Estimates for ideal, clean interfaces

| Compound | Functional | Remark | Result |
|---|---|---|---|
| L10 NbIr(101) covered by cubic ErSb(100) | ML-r²SCAN+rVV10 | - | work per unit area to separate the interface into two free surfaces 2.4 J/m2 |
| cubic LaSn$_3$(100) covered by trigonal TiTe$_2$(0001) | ML-r²SCAN+rVV10 | - | work per unit area to separate the interface into two free surfaces 1.1 J/m2 |
| MgF$_2$(110) (rutile type) covered by Cd(0001) | ML-r²SCAN+rVV10 | this method failed a lab check: a work of adhesion's change between two substrates | reversible work per unit area to separate the interface into two free surfaces 0.3 J/m2 |
| α-Cr$_2$O$_3$(0001) covered by rhombohedral Bi$_2$Se$_3$(0001) | ML-r²SCAN+rVV10 | - | work per unit area to separate the interface into two free surfaces 0.4 J/m2 |
| cubic ScAl$_3$(110) covered by antiperovskite Ti$_3$InN(110) | ML-r²SCAN+rVV10 | - | work per unit area to separate the interface into two free surfaces 4.4 J/m2 |
| cubic CoGa(111) covered by α-W(110) | ML-r²SCAN+rVV10 | - | work per unit area to separate the interface into two free surfaces 5 J/m2 |
| rhombohedral B$_6$P(10-11) covered by orthorhombic InVO$_4$(001) | ML-r²SCAN+rVV10 | - | work per unit area to separate the interface into two free surfaces 3.1 J/m2 |
| P-6m2 NbN(10-10) on Pa-3 PtAs2(100) | ML-r²SCAN+rVV10 | this method failed a lab check: work of separation | work per unit area to separate the interface into two free surfaces 1.6 J/m2 |
| Im-3m Ir3Ge7(100) on I4/mmm BaO2(001) | ML-r²SCAN+rVV10 | this method failed a lab check: work of separation | work per unit area to separate the interface into two free surfaces 1.2 J/m2 |
| fcc Pd(110) covered by hexagonal YB$_2$(11-20) | ML-r²SCAN+rVV10 | - | work per unit area to separate the interface into two free surfaces 4.6 J/m2 |
| orthorhombic BaBr$_2$(001) covered by monoclinic Pt$_3$Si(110) | ML-r²SCAN+rVV10 | this method failed a lab check: work of separation | work per unit area to separate the interface into two free surfaces 0.7 J/m2 |
| δ-Ni$_2$Si(101) covered by fcc Au(100) | ML-r²SCAN+rVV10 | - | work per unit area to separate the interface into two free surfaces 2.9 J/m2 |
| P4/mmm CoPt(001) on Pnnm InS(010) | ML-r²SCAN+rVV10 | this method failed a lab check: work of separation | work per unit area to separate the interface into two free surfaces 2.9 J/m2 |
| cubic CeO$_2$(111) covered by hexagonal ScAl$_3$C$_3$(0001) | ML-r²SCAN+rVV10 | - | work per unit area to separate the interface into two free surfaces 2 J/m2 |
| P63/mmc Ta2GaC(0001) on Pm-3m CoAl(110) | ML-r²SCAN+rVV10 | - | work per unit area to separate the interface into two free surfaces 5 J/m2 |
| cubic Cu$_3$TaS$_4$(110) covered by orthorhombic LaRh(010) | ML-r²SCAN+rVV10 | this method failed a lab check: work of separation | work per unit area to separate the interface into two free surfaces 1.4 J/m2 |
| cubic CaF$_2$(111) covered by orthorhombic Pb$_3$O$_4$(110) | ML-r²SCAN+rVV10 | - | work per unit area to separate the interface into two free surfaces 0.3 J/m2 |
| orthorhombic PtGe$_2$(110) covered by tetragonal YSi$_2$(001) | ML-r²SCAN+rVV10 | - | work per unit area to separate the interface into two free surfaces 1.7 J/m2 |
| tetragonal Bi$_2$O$_2$Se(103) covered by tetragonal AlInP$_2$(100) [zincblende (110)] | ML-r²SCAN+rVV10 | - | work per unit area to separate the interface into two free surfaces 1 J/m2 |
| cubic YH$_2$(111) covered by rock-salt InTe(100) | ML-r²SCAN+rVV10 | - | work per unit area to separate the interface into two free surfaces 1.3 J/m2 |
| Fm-3m Rb2PtCl6(100) on I-42d ZnSnAs2(110) | ML-r²SCAN+rVV10 | - | work per unit area to separate the interface into two free surfaces 0.2 J/m2 |
| P6/mmm AlB2(0001) on R-3m RbNdSe2(0001) | ML-r²SCAN+rVV10 | this method failed a lab check: work of separation | work per unit area to separate the interface into two free surfaces 0.4 J/m2 |
| B2 TbMg(100) covered by bcc Nb(110) | ML-r²SCAN+rVV10 | - | work per unit area to separate the interface into two free surfaces 2.9 J/m2 |
| α-Ta(110) covered by tetragonal Ti$_5$Se$_4$(110) | ML-r²SCAN+rVV10 | - | work per unit area to separate the interface into two free surfaces 2.4 J/m2 |
| TaN(10-10) (P-62m) covered by cubic ScAs(100) | ML-r²SCAN+rVV10 | - | work per unit area to separate the interface into two free surfaces 2.4 J/m2 |
| tetragonal TiAl$_3$(001) covered by tetragonal Zr$_5$Te$_4$(100) | ML-r²SCAN+rVV10 | - | work per unit area to separate the interface into two free surfaces 1.3 J/m2 |
| cubic BaZrO$_3$(100) covered by orthorhombic Sr$_2$Ta$_2$O$_7$(010) | ML-r²SCAN+rVV10 | - | work per unit area to separate the interface into two free surfaces 1.2 J/m2 |
| rhombohedral La$_4$Ti$_3$O$_{12}$(10-14) covered by tetragonal BiOCl(001) | ML-r²SCAN+rVV10 | - | work per unit area to separate the interface into two free surfaces 0.4 J/m2 |
| cubic GaSb(100) covered by tetragonal AlInAs$_2$(100) [zincblende (110)] | ML-r²SCAN+rVV10 | - | work per unit area to separate the interface into two free surfaces 1.1 J/m2 |
| tetragonal MgSiAs$_2$(001) covered by hexagonal InN(10-10) | ML-r²SCAN+rVV10 | - | work per unit area to separate the interface into two free surfaces 1.7 J/m2 |
| I4/mcm Mo5Si3(110) on R-3m PtTe(0001) | ML-r²SCAN+rVV10 | - | work per unit area to separate the interface into two free surfaces 1.9 J/m2 |
| orthorhombic LiC(011) covered by cubic CaTe(100) | ML-r²SCAN+rVV10 | - | work per unit area to separate the interface into two free surfaces 0.5 J/m2 |